# A fitted model's guesses for real and hypothetical materials (not first-principles results)

ML-r2SCAN+rVV10 gives CsHgAsS$_{3}$ (space group P2$_{1}$/c, no. 14) a maximum phonon gap of 59 cm^-1.

ML-r²SCAN gives Ba$_{4}$Al$_{8}$Ag$_{6}$MoW (space group P-1, no. 2) a −ε$_{1}$/ε$_{2}$ at 633 nm of 0.1.

ML-r2SCAN+rVV10 gives CrSnS3 (space group R-3) a formation enthalpy with spin-orbit coupling of -0.7 eV per atom.

ML-r2SCAN + SOC predicts that KSi$_{3}$AgGe$_{3}$Sb$_{2}$O$_{18}$ (space group P-6c2, no. 188) has a spin-orbit-induced spin splitting in the conduction band of 0 meV.